Surrogate-model predictions

monoclinic ZrO2 (P21/c), Ti on Zr's site next to interstitial N by surrogate HSE06 (remark: shallow levels aren't counted) -> E(2+/3+) - E_VBM 1.41 eV
cubic Y2O3 (Ia-3), Ca on Y's site next to interstitial Li by ML-estimated HSE06 (remark: shallow levels aren't counted) -> E(0/1+) - E_VBM 0.36 eV
alpha-quartz SiO2, Sc-Fe pair (ScSi–FeSi) by ML-estimated HSE06 (remark: shallow levels aren't counted) -> E(1−/0) - E_VBM 2.05 eV
zircon-type ZrSiO4, Na-Li pair (NaZr–LiZr) by ML-estimated HSE06 (remark: shallow levels aren't counted) -> E(0/1+) - E_VBM 0.4 eV
ZnGaInO4 (P2/m, no. 10), Na-Fe pair (Na_i–Fe_i), atomically ordered alloy by estimated HSE06 (remark: shallow levels aren't counted) -> E(3+/4+) - E_VBM 0.36 eV
3C-SiC (F-43m, no. 216), Sn-Cl pair (SnSi–ClC) by surrogate HSE06 (remark: shallow levels aren't counted) -> E(2+/3+) - E_VBM 1.28 eV
diamond cubic Si (Fd-3m), Ge on Si's site next to Li on Si's site by surrogate HSE06 (remark: shallow levels aren't counted) -> E(0/1+) - E_VBM 0.11 eV
ferroelectric orthorhombic HfO2, Si-F pair (SiO–FO) by ML-HSE06 (remark: shallow levels aren't counted) -> E(5+/7+) - E_VBM 2 eV
C-type Sc2O3, vanadium interstitial adjacent to a Fe substitutional on Sc by ML-predicted HSE06 (remark: shallow levels aren't counted) -> E(0/1+) - E_VBM 3.64 eV
monoclinic Ga2O3, N-Al pair (NO–AlGa) by ML-estimated HSE06 (remark: shallow levels aren't counted) -> E(3+/4+) - E_VBM 0.83 eV
romarchite (SnO), O-Be pair (OSn–BeSn) by surrogate HSE06 (remark: shallow levels aren't counted) -> E(1−/0) - E_VBM 0.57 eV
α-Al2O3, Li-H pair (Li_i–H_i) by estimated HSE06 (remark: shallow levels aren't counted) -> E(0/2+) - E_VBM 4.89 eV
cubic diamond (C), Be-O pair (Be_i–O_C) by ML-HSE06 (remark: shallow levels aren't counted) -> E(0/1+) - E_VBM 2.1 eV
cuprite Cu2O, Fe-Mg pair (Fe_i–Mg_Cu) by ML-HSE06 (remark: shallow levels aren't counted) -> E(0/1+) - E_VBM 1.55 eV
2H-WS2, O-Mn pair (OS–MnW) by ML-estimated HSE06 (remark: shallow levels aren't counted) -> E(0/1+) - E_VBM 0.3 eV
wurtzite AlN (P63mc), Cl on N's site next to Hf on Al's site by ML-HSE06 (remark: shallow levels aren't counted) -> E(2+/3+) - E_VBM 3.34 eV
bixbyite In2O3, La-Ga pair (LaIn–GaIn) by estimated HSE06 (remark: shallow levels aren't counted) -> E(0/1+) - E_VBM 0.6 eV
β-Si3N4, Ti-Fe pair (TiSi–FeSi) by surrogate HSE06 (remark: shallow levels aren't counted) -> E(1−/0) - E_VBM 1.2 eV
zinc-blende GaAs (F-43m), S on As's site next to W on Ga's site by surrogate HSE06 (remark: shallow levels aren't counted) -> E(0/1+) - E_VBM 0.87 eV
hexagonal La2O3, Mn-W pair (Mn_i–W_La) by ML-estimated HSE06 (remark: shallow levels aren't counted) -> E(6+/7+) - E_VBM 0.95 eV
HfSiO4 (I4_1/amd, no. 141), S-In pair (SO–InHf) by ML-estimated HSE06 (remark: shallow levels aren't counted) -> E(1−/1+) - E_VBM 2 eV
alpha-quartz GeO2 (P3_121, no. 152), Mo-F pair (MoGe–FO) by ML-HSE06 (remark: shallow levels aren't counted) -> E(1+/2+) - E_VBM 2.03 eV
rutile SnO2 (P4_2/mnm, no. 136), Si-Ga pair (SiSn–GaO) by ML-predicted HSE06 (remark: shallow levels aren't counted) -> E(1−/0) - E_VBM 2.67 eV
GaP, O-Nb pair (OP–NbGa) by estimated HSE06 (remark: shallow levels aren't counted) -> E(1+/2+) - E_VBM 0.34 eV
ZnO, Ge-Al pair (GeZn–AlZn) by ML-predicted HSE06 (remark: shallow levels aren't counted) -> E(2+/3+) - E_VBM 1.93 eV
cubic BAs (F-43m), Cl on As's site next to Si on B's site by ML-HSE06 (remark: shallow levels aren't counted) -> E(1+/2+) - E_VBM 0.38 eV
zinc-blende Si0.5Ge0.5, Sb-Mg pair (SbSi–MgSi), atomically ordered alloy by ML-estimated HSE06 (remark: shallow levels aren't counted) -> E(1−/0) - E_VBM 0.11 eV
zinc-blende InP (F-43m), Fe on In's site next to a vacancy of P by ML-HSE06 (remark: shallow levels aren't counted) -> E(1−/0) - E_VBM 1.29 eV
Si2N2O (Cmc2_1, no. 36), vacancy-O pair (VO–OSi) by estimated HSE06 (remark: shallow levels aren't counted) -> E(2−/1−) - E_VBM 4.16 eV
Ge, Ni-Ga pair (NiGe–GaGe) by estimated HSE06 (remark: shallow levels aren't counted) -> E(1−/0) - E_VBM 0.07 eV
ordered Hf0.5Zr0.5O2 (Pc, no. 7), Mn-Zr pair (Mn_i–Zr_Hf), atomically ordered alloy by surrogate HSE06 (remark: shallow levels aren't counted) -> E(2+/3+) - E_VBM 2.14 eV